amorphous Ba0.9Bi0.1O1.05 on 4H-SiC by ML-r2SCAN with hybrid band edges (remark: a learned potential made the glass; this method failed a lab check) -> conduction band discontinuity (Ba0.9Bi0.1O1.05 relative to 4H-SiC) -0.50 eV